Rough figures, taken from calculations and perturbed at random

When a Ca-for-Ga substitution neighboring a Mn-for-Ga substitution in wurtzite GaN (space group #186) is calculated with approximate HSE, the binding energy (positive if they attract) (Ca_Ga(-1) + Mn_Ga(-1) → Ca_Ga–Mn_Ga(-2)) is -0.87 eV. We ran approximate r²SCAN on vanadium hopping between interstitial positions in ordered zinc-blende In<sub>0.5</sub>Ga<sub>0.5</sub>As (q=+2, unpaired electrons: 3) and found that its migration barrier (within the (0 0 1) plane) is 1.19 eV. When a Zn-for-Ga substitution neighboring a H interstitial in ZB GaAs is calculated with approximate HSE (remark: at or just beyond a band edge in HSE06), the transition level above valence band (0/-2) is 1.36 eV. We ran approximate HSE on Al on C's site next to Al on C's site in C (space group Fd-3m) and found that its transition level above valence band (-1/-2) is 4.04 eV. When a Si-for-Hf substitution neighboring a Zr vacancy in monoclinic ordered Hf<sub>0.5</sub>Zr<sub>0.5</sub>O<sub>2</sub> (space group #7) (long-range-ordered alloy) is calculated with approximate HSE (remark: the host may rearrange around Si_Hf–v_Zr(-1); Si_Hf–v_Zr(-4) may not be converged; Si_Hf–v_Zr can rearrange into a lower defect), the transition level above valence band (-1/-4) is 1.6 eV. When a B-for-Si substitution neighboring a H interstitial in 3C-SiC is calculated with approximate HSE, the binding energy (positive if they attract) (Fermi level at mid-gap) is 2.45 eV. When P migration by the interstitial mechanism in HfSiO4 (space group I41/amd) (zircon-type, charge +5) is calculated with approximate HSE (remark: r2SCAN's barrier changed by -0.31 eV from the smaller supercell to the larger, so it may not be converged in the cell's size; In r2SCAN a form with the displaced host atom further from the guest, or the host further rearranged, lies up to 0.6 eV below the lowest compact form), the migration barrier (along [0 0 1]) is 1.38 eV. We ran approximate r²SCAN on vacancy-assisted diffusion of substitutional N on O sites in bixbyite In<sub>2</sub>O<sub>3</sub> (q=+1) and found that its migration barrier (in all three dimensions) is 2.15 eV. When a Hf-for-In substitution neighboring an O interstitial in monoclinic InGaZnO<sub>4</sub> (space group #10) (long-range-ordered alloy) is calculated with approximate HSE, the binding energy (positive if they attract) (Hf_In(+1) + O_i(+1) → Hf_In–O_i(+2)) is 0.14 eV. We ran approximate HSE on a C-for-O substitution neighboring an O vacancy in alpha-Al<sub>2</sub>O<sub>3</sub> (remark: the host may rearrange around C_O–v_O(-2)) and found that its binding energy (positive if they attract) (C_O(-2) + v_O(0) → C_O–v_O(-2)) is 0.74 eV. When antisite N on the O sublattice neighboring a H interstitial in sinoite (Si<sub>2</sub>N<sub>2</sub>O) is calculated with approximate HSE, the transition level above valence band (+1/0) is 0.26 eV. We ran approximate HSE on a N-for-O substitution neighboring a S-for-O substitution in zincite (ZnO) (remark: N_O–S_O can rearrange into a lower defect) and found that its transition level above valence band (+1/0) is 1.14 eV. When antisite B on the N sublattice neighboring antisite B on the N sublattice in h-BN is calculated with approximate HSE (remark: B_N(+1) may not be converged), the binding energy (positive if they attract) (B_N(0) + B_N(+1) → B_N–B_N(+1)) is 3.2 eV. We ran approximate HSE on the Ge–vacancy pair in diamond cubic Si (space group #227) and found that its binding energy (positive if they attract) (Ge_Si(0) + v_Si(0) → Ge_Si–v_Si(0)) is -0.51 eV. When Ga migration by the vacancy mechanism in InP (space group F-43m) (zinc-blende, on In's site, paired with a vacancy of In, charge -3) is calculated with approximate r²SCAN, the migration barrier (in all three dimensions) is 2.01 eV. When Mg hopping between interstitial positions in rhombohedral YOF (q=+2) is calculated with approximate r²SCAN (remark: The lowest form's or the saddle's largest moves, in the smaller cell and then in HSE06, add up to over 0.8 Å, so HSE06's value is less sure), the migration barrier (in all three dimensions) is 3.77 eV. We ran approximate r²SCAN on Al migration by the interstitial mechanism in TiO2 (space group I41/amd) (anatase, charge +3) and found that its migration barrier (in all three dimensions) is 0.84 eV. When an O vacancy neighboring a H interstitial in alpha-quartz SiO<sub>2</sub> is calculated with approximate HSE, the binding energy (positive if they attract) (v_O(0) + H_i(+1) → v_O–H_i(+1)) is 0.99 eV. When a H interstitial neighboring an O interstitial in cubic Y<sub>2</sub>O<sub>3</sub> is calculated with approximate HSE, the transition level below conduction band (+2/+1) is 5.34 eV.